Machine-learning estimates, not calculations

diamond cubic Si [Fd-3m], complex formed by interstitial vanadium and a substitutional Cu impurity / surrogate hybrid DFT (HSE06) / association energy for neutral defects (energy released on pairing) 2.47 eV
CuAu-I ordered InGaAs2 [P-4m2], N on As's site next to Sn on In's site, an ordered alloy / ML-hybrid DFT (HSE06) / association energy for neutral defects (energy released on pairing) -0.1 eV
ceria (CeO2), (Y_Ce–In_Ce) defect complex / ML-hybrid DFT (HSE06) / association energy for (In_Ce-Y_Ce) (q = -2) from In_Ce (q = -1) + Y_Ce (q = -1) (energy released on pairing) 0.1 eV
sphalerite ZnTe, (V_Te–Al_Zn) defect complex / estimated hybrid DFT (HSE06) / association energy for neutral defects (energy released on pairing) 0.16 eV
zinc-blende InP [F-43m], Cd on In's site next to interstitial Cu / ML-hybrid DFT (HSE06) / association energy for (Cd_In-Cu_i) (q = 0) from Cd_In (q = -1) + Cu_i (q = +1) (energy released on pairing) 0.48 eV
C-type Y2O3, (P_Y–F_O) defect complex / ML-estimated hybrid DFT (HSE06) / association energy for (F_O-P_Y) (q = +3) from F_O (q = +1) + P_Y (q = +2) (energy released on pairing) 0.15 eV
zincblende ZnSe [F-43m], (V_Zn–Mg_Zn) defect complex / ML-hybrid DFT (HSE06) / association energy for (Mg_Zn-V_Zn) (q = -2) from Mg_Zn (q = 0) + V_Zn (q = -2) (energy released on pairing) 0.1 eV
4H-SiC [P63mc], Cr on Si's site next to N on Si's site / estimated hybrid DFT (HSE06) / association energy for neutral defects (energy released on pairing) 0.74 eV